orthorhombic Li8As2Te (No. 71), Te_i migration, ion charge: 3, path: the easiest
functional: ML-r2SCAN on a learned potential's paths
migration energy barrier: 0.41 eV

Ba3Ge2Si2Se (I4cm), Ge migration by the interstitial mechanism, charge: 1, path: the easiest
functional: ML-HSE06 on a learned potential's paths
migration energy barrier: 0.51 eV

tetragonal SnPtRh2 (No. 123), vacancy-mediated Sn self-diffusion, path: the easiest
functional: ML-r2SCAN on a learned potential's paths
migration energy barrier: 1.86 eV

orthorhombic ZnSiO3 (No. 19), vacancy-mediated Zn self-diffusion, ion charge: 2, path: the easiest
functional: ML-HSE06 on a learned potential's paths
migration energy barrier: 0.71 eV

monoclinic Sr2N2S (No. 15), vacancy-mediated S self-diffusion, ion charge: 2, path: the easiest
functional: ML-r2SCAN on a learned potential's paths
migration energy barrier: 1.70 eV

tetragonal NiGe2 (No. 140), vacancy-mediated Ge self-diffusion, path: the easiest
functional: ML-r2SCAN on a learned potential's paths
migration energy barrier: 0.39 eV

orthorhombic ordered SrSe0.5S0.5 (No. 24), vacancy-mediated Sr self-diffusion, ion charge: 2, path: the easiest
functional: ML-r2SCAN+rVV10 on a learned potential's paths
migration energy barrier: 1.42 eV

orthorhombic Sc2MgS4 (No. 36), vacancy-mediated S self-diffusion, ion charge: 1, path: the easiest
functional: ML-HSE06 on a learned potential's paths
migration energy barrier: 1.27 eV